| Formula | Space group | Theory | Estimated direct band gap with SOC [eV] |
|---|---|---|---|
| Cs₂MgTe₂ | Ibam | ML-HSE06 | 3.15 |
| K2AgInF6 | Cm | ML-r²SCAN | 2.60 |
| ordered CaTe₀.₈S₀.₂ | Immm | ML-r2SCAN+rVV10 | 1.93 |
| Gd2Yb(AsO3)2 | Pc | ML-HSE06 | 1.32 |
| Cs₃BiBr₆ | P4₂/m | ML-HSE06 | 3.33 |
| Ga₂GeO₅ | C2/m | ML-r²SCAN | 3.27 |
| Fr₂ZnNi₆Hg₃S₈ | Cmm2 | ML-GW (G0W0@r2SCAN) | 1.01 |
| Cs4CrS4 | P42/nmc | ML-r2SCAN+rVV10 | 1.17 |
| IrTeCl₂ | C2/m | ML-HSE06 | 1.85 |
| Cs₅K₂Ti₄H₅O₁₄ | Pc | ML-HSE06 | 5.44 |
| Ca₂MgH₈ | Immm | ML-HSE06 | 3.37 |
| Mg3NiPtO6 | R-3c | ML-GW (G0W0@r2SCAN) | 4.16 |
| Tl₂H₄I₃O₁₁ | R3̄m | ML-GW (G0W0@r2SCAN) | 4.83 |
| Tl₂MgTe₂ | Ibam | ML-HSE06 | 1.49 |
| Rb₆SnF₈ | R3̄ | ML-r2SCAN+rVV10 | 4.57 |
| MgIn₂SiN₄ | P4₂/nnm | ML-r²SCAN | 1.34 |
| ordered Mg₀.₈Cd₀.₂S | I4/m | ML-GW (G0W0@r2SCAN) | 4.00 |
| MgZrSiO5 | C2/c | ML-HSE06 | 6.17 |
| Tl₃TaS₄ | I4̄3m | ML-r2SCAN+rVV10 | 2.59 |
| Ca₃Sr₃Bi₂N₂ | P1̄ | ML-r2SCAN+rVV10 | 0.56 |
| Bi₁₂H₃₂Au₂Cl₈N₂O₆ | P1̄ | ML-r2SCAN+rVV10 | 1.87 |
| Sr(HF)₂(NbF₆)₂ | P1̄ | ML-r2SCAN+rVV10 | 5.58 |
| ordered Rb₀.₈K₀.₂Br | Immm | ML-r2SCAN+rVV10 | 4.73 |
| Ag₂PbGeBr₆ | R3 | ML-r2SCAN+rVV10 | 2.12 |